Estimates from a network trained on simulations for real and hypothetical materials (not first-principles results)

Task: estimate the ML-HSE06, on the structure from r²SCAN+U result for CoSb2O4 (P4_2/m).
Answer: electronic permittivity 4.32

Task: estimate the ML-r²SCAN+U result for TiFeO4 (Ama2).
Answer: bulk modulus 164 GPa

Task: estimate the ML-r²SCAN+rVV10 result for Ga2HgS4 (R-3m).
Answer: bulk modulus 38.4 GPa

Task: estimate the ML-r²SCAN+U result for Ga3O4 (P-1) (remark: without LO-TO splitting).
Answer: highest zone-center phonon frequency 750 cm-1

Q: What does ML-r²SCAN+rVV10 give for amorphous silicon titanium oxide (Ti/(Si+Ti) = 0.14) (remark: a learned potential made the glass)?
A: The formation energy is -3.01 eV/atom.

Task: estimate the ML-hybrid DFT (HSE06) result for RuNi3Ca2As4 (P-4m2).
Answer: predicted band gap 0.00 eV

Q: What does ML-RPBE give for the (11-1) surface of AuMo2(PO4)3 (C2/c)?
A: The adsorption energy of H by RPBE is -0.85 eV.

Task: estimate the ML-r²SCAN+rVV10 result for the (40-3) surface of Rb2U2VS6 (C2/m).
Answer: surface energy 0.56 J/m2

Task: estimate the ML-r²SCAN+rVV10 with HSE06 band edges result for the monolayer PbI2/ZrTe2 interface (remark: this method failed a lab check).
Answer: electron barrier 0.80 eV

Q: What does ML-r²SCAN+rVV10 with HSE06 band edges give for P2/c GdTaO4(001) on I-42d AgAlSe2(101) (remark: 4f levels left out)?
A: The valence offset (film less substrate) is -2.97 eV.

Task: estimate the ML-r²SCAN+rVV10 result for bilayer TiYS4 (remark: this method failed a lab check).
Answer: work of separation 0.356 J/m²

Task: estimate the ML-HSE06 with spin–orbit coupling result for the ZnCdTe (Zn fraction 0.1875)/CdMgTe (Cd fraction 0.6875) interface, coherently strained to (001)-oriented Zn0.5625Cd0.4375Te (remark: this method failed a lab check).
Answer: hole barrier from the first layer into the second 0.19 eV

Task: estimate the ML-r²SCAN+rVV10 result for PdCo4 (C2/c).
Answer: plasma frequency 6.19 eV

Q: What does ML-DFT (r2SCAN) give for CdY2CeS6 (P3m1)?
A: The predicted band gap is 1.03 eV.

Task: estimate the ML-DFT (r2SCAN) result for the (110) Ga5SiBiSn3 surface (Cm).
Answer: surface energy 0.61 J/m2

Q: What does ML-r²SCAN+rVV10 give for a-Te0.42As0.33Se0.25 (remark: a learned potential made the glass)?
A: The formation energy is 0.06 eV/atom.